compound & theory & remark & electron barrier [eV] \\
\hline
BaMoO$_{3}$ (100)/TbN (100) interface & ML-r²SCAN+rVV10 with HSE06 band edges & this method failed a lab check; 4f levels left out & -0.2 \\
MgB$_{2}$ (10$\bar{1}$1)/CdBr$_{2}$ (0001) [4H polytype] interface & ML-r²SCAN+rVV10 with HSE06 band edges & this method failed a lab check & -0.1 \\
Nb$_{6}$C$_{5}$ (11$\bar{1}$)/hexagonal BN (0001) interface & ML-r²SCAN+rVV10 with HSE06 band edges & this method failed a lab check & 1.6 \\
NiAl (111)/MgF$_{2}$ (100) interface & ML-r²SCAN+rVV10 with HSE06 band edges & this method failed a lab check & 2.3 \\
Fd-3m HfMo2(111) on P2/c Lu2WO6(001) & ML-r²SCAN+rVV10 with HSE06 band edges & this method failed a lab check & 0.7 \\
P-3m1 Sc2C(01-11) on C2/c Y2SiO5(10-1) & ML-r²SCAN+rVV10 with HSE06 band edges & this method failed a lab check & 1.3 \\
Pr (0001)/Bi$_{2}$O$_{2}$Se (101) interface & ML-r²SCAN+rVV10 with HSE06 band edges & this method failed a lab check; 4f levels left out & -0.7 \\
TmMg (100)/AgInTe$_{2}$ (110) interface & ML-r²SCAN+rVV10 with HSE06 band edges & this method failed a lab check; 4f levels left out & 0.0 \\
Mg (0001)/LaRhO$_{3}$ (100) interface, coincidence cell 2 & ML-r²SCAN+rVV10 with HSE06 band edges & this method failed a lab check & 0.6 \\
R-3m Sb(0001) on R-3m Sb2Te3(0001) & ML-r²SCAN+rVV10 with HSE06 band edges & this method failed a lab check & -0.3 \\
LaPt$_{2}$ (110)/AgGaS$_{2}$ (101) interface & ML-r²SCAN+rVV10 with HSE06 band edges & this method failed a lab check & 0.7 \\
Fm-3m ScAs(100) on Pnma SrY2O4(100) & ML-r²SCAN+rVV10 with HSE06 band edges & this method failed a lab check & 2.7 \\
In (110)/InP (110) interface, coincidence cell 4 & ML-r²SCAN+rVV10 with HSE06 band edges & this method failed a lab check & 0.5 \\
YGe (010)/InP (111)B interface & ML-r²SCAN+rVV10 with HSE06 band edges & this method failed a lab check & 0.4 \\
Cu (100)/Cu$_{3}$VSe$_{4}$ (100) interface, coincidence cell 3 & ML-r²SCAN+rVV10 with HSE06 band edges & this method failed a lab check & 0.5 \\
Pmmn Cu3Sn(100) on Pbcm PbO(100) & ML-r²SCAN+rVV10 with HSE06 band edges & this method failed a lab check & 1.3 \\
Pm-3m Fe4N(100) on Fm-3m RbF(100) & ML-r²SCAN+rVV10 with HSE06 band edges & this method failed a lab check & 1.3 \\
Pm-3m ScPd3(100) on F-43m ZnS(110) & ML-r²SCAN+rVV10 with HSE06 band edges & this method failed a lab check & 1.4 \\
Pnma Co2Si(101) on R-3m AgInO2(11-20) & ML-r²SCAN+rVV10 with HSE06 band edges & this method failed a lab check & 0.0 \\
VB$_{2}$ (10$\bar{1}$1)/AlInP$_{2}$ (100) [zincblende (110)] interface & ML-r²SCAN+rVV10 with HSE06 band edges & this method failed a lab check & 0.7 \\
MnIr (110)/Cu$_{2}$ZnSnSe$_{4}$ (001) interface & ML-r²SCAN+rVV10 with HSE06 band edges & this method failed a lab check & 0.2 \\
P42/mnm CrO2(100) on Pnma SrY2O4(001) & ML-r²SCAN+rVV10 with HSE06 band edges & this method failed a lab check & 3.7 \\
RuO$_{2}$ (110)/ZnGa$_{2}$Se$_{4}$ (100) interface & ML-r²SCAN+rVV10 with HSE06 band edges & this method failed a lab check & 1.5 \\
PdHg (101)/MgS (100) interface & ML-r²SCAN+rVV10 with HSE06 band edges & this method failed a lab check & 1.7 \\
ZrRu (110)/LuN (100) interface & ML-r²SCAN+rVV10 with HSE06 band edges & this method failed a lab check & -0.1 \\
P42/n Nb3Si(100) on Pa-3 MgSe2(100) & ML-r²SCAN+rVV10 with HSE06 band edges & this method failed a lab check & 1.3 \\
PrH$_{2}$ (110)/KF (100) interface & ML-r²SCAN+rVV10 with HSE06 band edges & this method failed a lab check; 4f levels left out & 0.9 \\
MoP (10$\bar{1}$0)/MoO$_{3}$ (100) interface & ML-r²SCAN+rVV10 with HSE06 band edges & this method failed a lab check & 0.2 \\
fcc Co (100)/hexagonal MoS$_{2}$ (0001) interface & ML-r²SCAN+rVV10 with HSE06 band edges & this method failed a lab check & 0.6 \\
Yb$_{3}$Si$_{5}$ (10$\bar{1}$0)/trigonal HgI$_{2}$ (0001) interface & ML-r²SCAN+rVV10 with HSE06 band edges & this method failed a lab check & 0.2 \\
TaC (100)/Ag$_{3}$PO$_{4}$ (100) interface & ML-r²SCAN+rVV10 with HSE06 band edges & this method failed a lab check & 0.3 \\
NbGa$_{3}$ (101)/Li$_{2}$O (111) interface & ML-r²SCAN+rVV10 with HSE06 band edges & this method failed a lab check & 3.4 \\